ML-HSE06+SOC gives the Al$_x$Ga$_{1-x}$N (x = 0.5)/In$_x$Al$_{1-x}$N (x = 0.0625) interface, (10$\bar{1}$0) orientation, at the in-plane lattice constant of In$_{0.125}$Ga$_{0.875}$N (remark: this method failed a lab check) a valence-band offset (Al$_{0.5}$Ga$_{0.5}$N minus In$_{0.0625}$Al$_{0.9375}$N) of 0.25 eV.

ML-r2SCAN+rVV10 gives 2L-CaMgP$_2$Se$_6$ (remark: this method failed a lab check) an interlayer separation energy of 0.222 J m⁻².

ML-r²SCAN gives the (10$\bar{1}$2) Ag$_3$Ge$_5$SbO$_{14}$ surface in P321 an ionisation energy of 6.05 eV.

ML-r²SCAN gives the Sr$_3$La/a-Al$_2$O$_3$ interface (remark: a learned potential made the glass) an unrelaxed work of adhesion of 2.80 J m⁻².

ML-r²SCAN gives La$_2$Mn$_3$O$_9$ in C2/m a shear modulus μ of 100 GPa.

ML-r2SCAN+rVV10 gives CsGdCdS$_3$ in Cmcm (at 300 K) a lattice thermal conductivity κ$_{pure}$ of isotopically pure material of 1.69 W/m-K.

an ML model of the study of adsorption in HSE06 (starting from r2SCAN+rVV10's structures) predicts that the (130) Sc$_4$BN$_2$ surface in Cmcm has a HSE06 ΔE$_{ads}$(S) of -3.75 eV.

ML-r²SCAN gives a neutral Al vacancy in In3Al8 in C2/m (Al-rich) a formation energy of 0.24 eV.